| Crystal | Symmetry | Theory | Result |
|---|---|---|---|
| triclinic C5H11IN2OS | P-1, no. 2 | ML-DFT (r2SCAN) | r2SCAN electronic dielectric constant 2.93 |
| orthorhombic BiS3Y | Pnma, no. 62 | ML-DFT (r2SCAN) | r2SCAN electronic dielectric constant 8.1 |
| orthorhombic TlF·2H2O | Pmc21, no. 26 | ML-r²SCAN and r²SCAN+rVV10 | high-frequency dielectric constant 2.80 |
| monoclinic Ag2HgS2Se2Si | C2, no. 5 | ML-DFT (r2SCAN) | r2SCAN electronic dielectric constant 7.61 |
| triclinic Ba6Br2IN3 | P-1, no. 2 | ML-r²SCAN and r²SCAN+rVV10 | high-frequency dielectric constant 5.08 |
| tetragonal Cl12Ir2PdRb4 | I41/amd, no. 141 | ML-r²SCAN+U and HSE06 | high-frequency dielectric constant 3.32 |
| monoclinic Ge2MgO6Sr | C2/c, no. 15 | ML-DFT (r2SCAN) | high-frequency dielectric constant 3.18 |
| orthorhombic BeK2Se4Si | Fddd, no. 70 | ML-r²SCAN and r²SCAN+rVV10 | high-frequency dielectric constant 4.13 |
| monoclinic Bi5CsO8 | Cm, no. 8 | ML-DFT (r2SCAN) | r2SCAN electronic dielectric constant 4.92 |
| tetragonal CuGaMg2S4 | I-42m, no. 121 | ML-DFT (r2SCAN) | high-frequency dielectric constant 5.23 |
| cubic Ba5Be4Bi2Lu4O26Si4 | P23, no. 195 | ML-DFT (r2SCAN) | high-frequency dielectric constant 3.57 |
| monoclinic nickel metaphosphate | P21/c, no. 14 | ML-DFT (r2SCAN) | r2SCAN electronic dielectric constant 2.89 |
| CsBa3ScHgS24 | Cmcm | ML-DFT (r2SCAN) | r2SCAN electronic dielectric constant 4.82 |
| Cu2ZnSiSe2S2 | C2 | ML-hybrid DFT (HSE06) | high-frequency dielectric constant 6.52 |
| orthorhombic Cd4Ga3In3O16Y2 | P21212, no. 18 | ML-DFT (r2SCAN) | high-frequency dielectric constant 4.40 |
| orthorhombic PSY | Pnma, no. 62 | ML-DFT (r2SCAN) | r2SCAN electronic dielectric constant 10.3 |
| orthorhombic InO7YZr2 | Imma, no. 74 | ML-hybrid DFT (HSE06) | high-frequency dielectric constant 4.13 |
| orthorhombic P2S7Sr2 | Pnma, no. 62 | ML-hybrid DFT (HSE06) | high-frequency dielectric constant 4.38 |
| triclinic La2Se9Ti3 | P-1, no. 2 | ML-DFT (r2SCAN) | high-frequency dielectric constant 12.8 |
| orthorhombic CdCsPrS15Se3Sr15 | Cmcm, no. 63 | ML-DFT (r2SCAN) | high-frequency dielectric constant 4.40 |
| tetragonal CsCuMoTe4 | I-4, no. 82 | ML-DFT (r2SCAN) | high-frequency dielectric constant 9.8 |
| monoclinic MnSe4V2 | C2/m, no. 12 | ML-DFT (r2SCAN) | high-frequency dielectric constant 13.5 |
| monoclinic BiCoO5P | P21/c, no. 14 | ML-r²SCAN+U and HSE06 | high-frequency dielectric constant 3.72 |
| orthorhombic Li18O36ReTa17 | Amm2, no. 38 | ML-DFT (r2SCAN) | high-frequency dielectric constant 7.15 |
| orthorhombic AsInS3 | Cmc21, no. 36 | ML-r²SCAN and r²SCAN+rVV10 | high-frequency dielectric constant 9.6 |
| Ca4Ra3H14 | P-62m | ML-hybrid DFT (HSE06) | high-frequency dielectric constant 3.91 |
| orthorhombic B3BrO9Pb2Sr3 | C2221, no. 20 | ML-DFT (r2SCAN) | r2SCAN electronic dielectric constant 3.58 |
| triclinic AlLa2NaS5 | P1, no. 1 | ML-hybrid DFT (HSE06) | high-frequency dielectric constant 5.60 |
| Na3Ba3La5O12 | Pm | ML-hybrid DFT (HSE06) | high-frequency dielectric constant 3.67 |
| trigonal Co2O9Pd4Rb6 | P3, no. 143 | ML-DFT (r2SCAN) | r2SCAN electronic dielectric constant 4.19 |
| trigonal F14Mg9O2 | P-3, no. 147 | ML-DFT (r2SCAN) | high-frequency dielectric constant 2.06 |
| orthorhombic Au2PdSe4Si | Ibam, no. 72 | ML-DFT (r2SCAN) | r2SCAN electronic dielectric constant 8.6 |